# Approximate values from a learned model (not simulated directly)

## ML Bi₂Te₃/Pt₃Sn(111) interface
ML-r²SCAN+rVV10 with HSE06 band edges results
remark: this method failed a lab check
Schottky barrier to the conduction band: -0.49 eV

## ML WSi₂N₄/Ni(111) interface
ML-r²SCAN+rVV10 with HSE06 band edges results
remark: this method failed a lab check
Schottky barrier to the conduction band: 0.78 eV

## ML SnSe₂/VS₂ interface
ML-r²SCAN+rVV10 with HSE06 band edges results
remark: this method failed a lab check
Schottky barrier to the conduction band: 0.50 eV

## ML α-In₂Se₃ (octahedral In down)/Ir(110) interface
ML-r²SCAN+rVV10 with HSE06 band edges results
remark: this method failed a lab check
Schottky barrier to the conduction band: -0.27 eV

## ML ZrS₂/TiSe₂ interface
ML-r²SCAN+rVV10 with HSE06 band edges results
remark: this method failed a lab check
Schottky barrier to the conduction band: 0.48 eV

## ML WSSe (Se side down)/Sn(101) interface
ML-r²SCAN+rVV10 with HSE06 band edges results
remark: this method failed a lab check
Schottky barrier to the conduction band: 1.10 eV

## monolayer MoS2 on Mg(0001)
ML-r²SCAN+rVV10 with HSE06 band edges results
remark: this method failed a lab check
Schottky barrier to the conduction band: 0.39 eV

## monolayer MoTe2 on 1T-TaS2
ML-r²SCAN+rVV10 with HSE06 band edges results
remark: this method failed a lab check
Schottky barrier to the conduction band: 1.16 eV

## monolayer ZrS3 on Zn(0001)
ML-r²SCAN+rVV10 with HSE06 band edges results
remark: this method failed a lab check
Schottky barrier to the conduction band: 0.09 eV

## ML GaTe/Mg(101̄0) interface
ML-r²SCAN+rVV10 with HSE06 band edges results
remark: this method failed a lab check
Schottky barrier to the conduction band: 0.38 eV

## ML WSSe (Se side down)/Ta(110) interface
ML-r²SCAN+rVV10 with HSE06 band edges results
remark: this method failed a lab check
Schottky barrier to the conduction band: 0.94 eV

## ML GaS/Pt₃Sn(111) interface
ML-r²SCAN+rVV10 with HSE06 band edges results
remark: this method failed a lab check
Schottky barrier to the conduction band: 1.18 eV

## ML SnS/Cu(100) interface
ML-r²SCAN+rVV10 with HSE06 band edges results
remark: this method failed a lab check
Schottky barrier to the conduction band: 0.76 eV

## monolayer Bi2Se3 on Pb(110)
ML-r²SCAN+rVV10 with HSE06 band edges results
remark: this method failed a lab check
Schottky barrier to the conduction band: -0.84 eV

## ML PtSe₂/VN(100) interface
ML-r²SCAN+rVV10 with HSE06 band edges results
remark: this method failed a lab check
Schottky barrier to the conduction band: 0.52 eV

## ML GeS/Rh(111) interface
ML-r²SCAN+rVV10 with HSE06 band edges results
remark: this method failed a lab check
Schottky barrier to the conduction band: 0.89 eV

## ML PbI₂/Bi(0001) interface
ML-r²SCAN+rVV10 with HSE06 band edges results
remark: this method failed a lab check
Schottky barrier to the conduction band: -0.09 eV

## ML Bi₂Te₃/Pb(111) interface
ML-r²SCAN+rVV10 with HSE06 band edges results
remark: this method failed a lab check
Schottky barrier to the conduction band: -0.76 eV

## ML GeSe/ZrSiSe interface
ML-r²SCAN+rVV10 with HSE06 band edges results
remark: this method failed a lab check
Schottky barrier to the conduction band: 1.54 eV

## monolayer Bi2Se3 on Co(10-10)
ML-r²SCAN+rVV10 with HSE06 band edges results
remark: this method failed a lab check
Schottky barrier to the conduction band: -0.58 eV

## ML ZrS₂/VS₂ interface
ML-r²SCAN+rVV10 with HSE06 band edges results
remark: this method failed a lab check
Schottky barrier to the conduction band: 0.59 eV

## ML PdSe₂/RhTe₂ interface
ML-r²SCAN+rVV10 with HSE06 band edges results
remark: this method failed a lab check
Schottky barrier to the conduction band: 1.22 eV

## ML SnS/Ru(0001) interface
ML-r²SCAN+rVV10 with HSE06 band edges results
remark: this method failed a lab check
Schottky barrier to the conduction band: 0.82 eV

## monolayer MoSi2N4 on Ru(0001)
ML-r²SCAN+rVV10 with HSE06 band edges results
remark: this method failed a lab check
Schottky barrier to the conduction band: 0.35 eV